Approximate values from a learned model for materials that may not exist (not calculations):

Formula; Space group; System; Theory; Remark; Result
amorphous Ge48Ga18Te34; -; -; ML-r²SCAN+rVV10; a learned potential made the glass; Young's modulus 48.6 GPa
Ti₁₂RhGa₃; #123; -; ML-r²SCAN; -; formation energy -0.34 eV/atom
BaSiO3; R-3m; Ce on Ba's site, in the growth that favours it most; ML-r²SCAN with HSE06 band edges; further charges may be stable; formation energy with Fermi level in mid gap -0.53 eV
TlHgCl3F18; P3; -; ML-r²SCAN; -; formation energy -0.97 eV/atom
Li₁₀In₅Sn₆Bi₇; #67; -; ML-r²SCAN+rVV10; -; formation energy -0.28 eV/atom
Au(111) bonded to K-terminated cubic perovskite-structured KMgF₃(001); -; -; ML-r²SCAN+rVV10 with HSE06 band edges; -; electron barrier 6.06 eV
MgCdTe2; Cmmm; (132) surface; ML-r²SCAN+rVV10; -; surface energy 0.36 J/m2
Fe₇Si; #225; -; ML-r²SCAN; -; resistivity at 300 K 24.7 μΩ cm
Nb; Im-3m; dilute As solute; ML-r²SCAN; -; heat of solution from its element -1.24 eV
amorphous As41Si17Ga13S29; -; -; ML-HSE06; a learned potential made the glass; estimated gap without tail states 2.12 eV
LiCaP(100); #129; -; ML-RPBE; -; adsorption energy of O by RPBE -0.41 eV
amorphous Ta58Mg19Hf14Ir9 oxide; -; -; ML-r²SCAN+rVV10; a learned potential made the glass; Young's modulus 105 GPa
Ba₃Ta₂S₈; #166; -; ML-r²SCAN and r²SCAN+rVV10; -; electronic permittivity 5.22
InAlSb (In content 12.5%)/GaAsP (P content 87.5%) heterojunction (substrate: In₀.₃₇₅Ga₀.₆₂₅P(001)); -; -; ML-HSE06 with spin–orbit coupling; this method failed a lab check; hole barrier from the first layer into the second 1.09 eV
Ti₄GeC₃(101̄2); #194; -; ML-r²SCAN; -; surface energy 2.42 J/m2
LaZnCO4; R-3m; -; ML-HSE06; -; estimated band gap 4.10 eV
Cu₃MnS₄; #121; -; ML-PBEsol; -; resistivity at 300 K 43.2 μΩ cm
I4/mcm CuAl2(211) on R-3c LaAlO3(10-14); -; -; ML-r²SCAN+rVV10 with HSE06 band edges; this method failed a lab check; electron barrier 0.97 eV
Ca₂CoSi₂; #47; -; ML-r²SCAN; -; resistivity at 300 K 45.5 μΩ cm
AgPt(SO₄)₂; #12; -; ML-r²SCAN and HSE06; -; electronic permittivity 3.46
Pb₂Al₂O₅(101); #55; -; ML-r²SCAN; -; ionization potential 5.26 eV
Ti₂Pd₂In; #136; -; ML-r²SCAN, quasi-harmonic to first order; -; mean linear thermal expansion at 300 K by r2SCAN 11.0 10⁻⁶/K
triclinic HfZrO₄(001) [baddeleyite (001)]/Ga₂AsP(100) [zincblende (110)]; -; -; ML-r²SCAN+rVV10; this method failed a lab check; work of separation 1.06 J/m²
Fe₆NiSeO₁₃; #14; -; ML-HSE06; -; electronic permittivity 5.44